# Predictions of a model fitted to DFT for known or invented materials

When the Ca2 Ga1 O6 Ta1(100) surface in P2_1/c, #14 (from the bulk band edges) is calculated with ML-r2SCAN meta-GGA, the E_vac − E_VBM is 7.2 eV.
When the Ba4 Nb1 O8 Y1(100) surface in Cmmm, #65 (from the bulk band edges) is calculated with ML-r2SCAN meta-GGA, the E_vac − E_VBM is 4.1 eV.
We ran ML-r2SCAN meta-GGA on the Dy3 In1 Mn1 S7(0001) surface in P6_3, #173 (from the bulk band edges) (remark: 4f levels left out) and found that its E_vac − E_VBM is 5.6 eV.
When the F7 K3 Mg2(110) surface in I4/mmm, #139 (from the bulk band edges) is calculated with ML-r2SCAN meta-GGA, the E_vac − E_VBM is 8.7 eV.
When the As1 Fe1 P1(20-1) surface in P2_1/c, #14 (from the bulk band edges) is calculated with ML-r2SCAN meta-GGA, the E_vac − E_VBM is 5.2 eV.
We ran ML-HSE06 hybrid DFT on the (001) surface of Cs4NiP2S8 in P-1 (from the bulk band edges) and found that its E_vac − E_VBM is 4.9 eV.
We ran ML-HSE06 hybrid DFT on the C12H18ClNO2(001) surface in P2_1, #4 (from the bulk band edges) and found that its E_vac − E_VBM is 6.3 eV.
We ran ML-HSE06 hybrid DFT on the (001) surface of PbV4O12 in C2 (from the bulk band edges) and found that its E_vac − E_VBM is 9.6 eV.
We ran ML-HSE06 hybrid DFT on the Hg2 S2 Te1 Zn1(110) surface in Cmc2_1, #36 (from the bulk band edges) and found that its E_vac − E_VBM is 5.8 eV.
When the Ca1 La2 O6 Pb1(010) surface in P2_1/c, #14 (from the bulk band edges) is calculated with ML-r2SCAN meta-GGA, the E_vac − E_VBM is 6.1 eV.
When the B8 In16 P21 Sb3(001) surface in P-1, #2 (from the bulk band edges) is calculated with ML-r2SCAN+rVV10, the E_vac − E_VBM is 4.9 eV.
We ran ML-r2SCAN meta-GGA on the Al3 Sc2 Se9 Y1(01-1) surface in P-1, #2 (from the bulk band edges) and found that its E_vac − E_VBM is 6.2 eV.
When the (100) surface of LaY2GaBi6O15 in Pna21 (from the bulk band edges) is calculated with ML-r2SCAN meta-GGA, the E_vac − E_VBM is 5.4 eV.
We ran ML-HSE06 hybrid DFT on the Fe1 Nb2 O12 Ti3(001) surface in Cmmm, #65 (from the bulk band edges) and found that its E_vac − E_VBM is 5.9 eV.
When the Na3 O4 V1(10-10) surface in P6_3mc, #186 (from the bulk band edges) is calculated with ML-HSE06 hybrid DFT, the E_vac − E_VBM is 6.1 eV.
When the Al7 In1 O44 Te16(110) surface in P1, #1 (from the bulk band edges) is calculated with ML-HSE06 hybrid DFT, the E_vac − E_VBM is 7.0 eV.
We ran ML-HSE06 hybrid DFT on the Bi3 Ga1 O6(010) surface in Cmc2_1, #36 (from the bulk band edges) and found that its E_vac − E_VBM is 6.7 eV.
When the AgZnCdO4·H2O(100) surface in Pna2_1, #33 (from the bulk band edges) is calculated with ML-r2SCAN meta-GGA, the E_vac − E_VBM is 5.9 eV.
We ran ML-r2SCAN+rVV10 on the Cl3 Sb1(010) surface in Cmcm, #63 (from the bulk band edges) and found that its E_vac − E_VBM is 7.3 eV.
We ran ML-r2SCAN+rVV10 on the Hg3 Na2 S4(100) surface in Pbca, #61 (from the bulk band edges) and found that its E_vac − E_VBM is 5.5 eV.
We ran ML-HSE06 hybrid DFT on the Ca1 F8 Mg2 Ni1(010) surface in Cmmm, #65 (from the bulk band edges) and found that its E_vac − E_VBM is 9.1 eV.
When the (001) surface of Ta2S5 in C2 (from the bulk band edges) is calculated with ML-r2SCAN meta-GGA, the E_vac − E_VBM is 6.2 eV.
When the As2 Ga7 N6 Sb1(111) surface in P2/c, #13 (from the bulk band edges) is calculated with ML-r2SCAN meta-GGA, the E_vac − E_VBM is 4.8 eV.
We ran ML-HSE06 hybrid DFT on the In2 S3(10-1) surface in C2/c, #15 (from the bulk band edges) and found that its E_vac − E_VBM is 6.7 eV.
When the Al1 Na1 S4 Zn2(101) surface in I-42m, #121 (from the bulk band edges) is calculated with ML-r2SCAN meta-GGA, the E_vac − E_VBM is 5.9 eV.
When the (110) surface of K2NaMoF6 in Fm-3m (from the bulk band edges) is calculated with ML-HSE06 hybrid DFT, the E_vac − E_VBM is 5.5 eV.
We ran ML-r2SCAN+rVV10 on the Ba2 Se2 Sn1 Te2(001) surface in P2_1/m, #11 (from the bulk band edges) and found that its E_vac − E_VBM is 3.7 eV.
When the Ge1 Se2 Sr1(010) surface in Pmn2_1, #31 (from the bulk band edges) is calculated with ML-HSE06 hybrid DFT, the E_vac − E_VBM is 4.8 eV.
We ran ML-HSE06 hybrid DFT on the Bi1 O9 V3(001) surface in P2_1/m, #11 (from the bulk band edges) and found that its E_vac − E_VBM is 8.4 eV.
We ran ML-HSE06 hybrid DFT on the (010) surface of LiMnS2 in Pnnm (from the bulk band edges) and found that its E_vac − E_VBM is 6.4 eV.
We ran ML-r2SCAN meta-GGA on the (110) surface of TlTaWO6 in Ima2 (from the bulk band edges) and found that its E_vac − E_VBM is 7.4 eV.
We ran ML-HSE06 hybrid DFT on the Rb2Be(SO4)2·2H2O(010) surface in P2_1/c, #14 (from the bulk band edges) and found that its E_vac − E_VBM is 8.1 eV.